Estimates, from a fitted model

For each compound: ML-estimated fundamental band gap [eV]; ML-estimated heat of formation [eV/atom]; ML-estimated room-temperature thermal conductivity [W/(m K)]; ML-estimated shear modulus μ [GPa]
Sr3.75Ni1.25B3BrO9 [C2221] is 3.87 -2.77 2.2 40.5
Ta0.4Hf0.5N0.5O1.6 is 2.50 -2.88 3.3 98
P0.0159Si0.0431Ge0.926Sn0.015 is 0.69 0.00 7.3 43.7
LaSrAsO is 1.55 -2.46 2.5 35.9
EuTaN2O is 1.45 -2.02 5.9 119
La0.47Nd0.53VO4 is 3.42 -3.15 4.3 40.5
Rb2Ga1.7B0.3P2S9 is 3.26 -0.88 1.0 12.2
NaTaCu2O4 (sodium tantalum copper oxide) is 2.79 -1.94 2.0 34.2
Ag2GeSr0.4Ba0.6S4 is 1.97 -0.89 0.47 18.5
KCd2BCl2O3 is 4.86 -1.91 2.0 10.8
Si0.9Ge0.1C is 2.86 -0.33 130 188
InP0.72Sb0.28 is 0.85 -0.28 9 29.7
BaBi2As2S7 [P-3m1] is 1.40 -0.61 0.52 16.6
GeS0.76Se0.24 is 1.46 -0.34 1.5 21.9
NdHf2Nb5Te4S14 is 0.53 -1.20 1.0 25.6
Zn0.99Ga0.01P0.01O0.99 is 3.31 -1.82 23 44.8
Sr0.95Ba0.05F2 [Fm-3m] is 10.69 -4.22 5.4 33.8
LiCrSe2 (lithium chromium selenide) is 0.94 -1.02 1.7 32.9
BaPrAgS3 is 2.45 -1.87 1.0 28.4
PdS2N2 is 1.73 0.28 10 14.1
MgSnAs2 (magnesium tin arsenide) is 1.11 -0.37 5.6 23.6
SrTb0.04La1.96In2O7 is 4.10 -2.91 1.9 62
Cd0.93Mn0.07Te (cadmium manganese telluride) is 1.70 -0.50 2.4 13.6
Cs2Dy2Sc2S2O5 is 3.84 -3.11 1.6 40.1